This thesis concerns NiIrBi, which has an ML-estimated heat conductivity of 15 W/(m K).

This thesis concerns Bi<sub>8</sub>Mn<sub>3</sub>S<sub>15</sub>, which has an ML-estimated heat conductivity of 0.8 W/(m K).

This thesis concerns Si3Sb4O12, which has an ML-estimated heat conductivity of 3.9 W/(m K).

This thesis concerns TlRb9S5, which has an ML-estimated heat conductivity of 0.9 W/(m K).